Estimates from a network trained on simulations for possibly hypothetical materials:

| crystal | functional | remark | Φ_Bn [eV] |
|---|---|---|---|
| monolayer ZrNCl on Td-WTe2 | ML-r2SCAN+rVV10 with HSE06 band edges | this method failed a lab check | 0.21 |
| monolayer arsenene on 1T-TaSe2 | ML-r2SCAN+rVV10 with HSE06 band edges | this method failed a lab check | 1.26 |
| monolayer BiOBr on Au(100) | ML-r2SCAN+rVV10 with HSE06 band edges | this method failed a lab check | -0.20 |
| single-layer PtTe2 supported on Mg (0001) | ML-r2SCAN+rVV10 with HSE06 band edges | this method failed a lab check | 0.85 |
| single-layer MoS2 supported on ZrC (100) | ML-r2SCAN+rVV10 with HSE06 band edges | this method failed a lab check | 0.17 |
| single-layer MoSe2 supported on ZrSiTe | ML-r2SCAN+rVV10 with HSE06 band edges | this method failed a lab check | 1.16 |
| single-layer BiOI supported on Rh (111) | ML-r2SCAN+rVV10 with HSE06 band edges | this method failed a lab check | -0.41 |
| single-layer BiOI supported on Tl (10-10) | ML-r2SCAN+rVV10 with HSE06 band edges | this method failed a lab check | -0.54 |
| single-layer SnS supported on ZrC (100) | ML-r2SCAN+rVV10 with HSE06 band edges | this method failed a lab check | 1.19 |
| monolayer BiOBr on Ti3C2Cl2 | ML-r2SCAN+rVV10 with HSE06 band edges | this method failed a lab check | -0.15 |
| single-layer WSi2N4 supported on Ca2N | ML-r2SCAN+rVV10 with HSE06 band edges | this method failed a lab check | 0.20 |
| single-layer PbI2 supported on Pb (111) | ML-r2SCAN+rVV10 with HSE06 band edges | this method failed a lab check | -0.30 |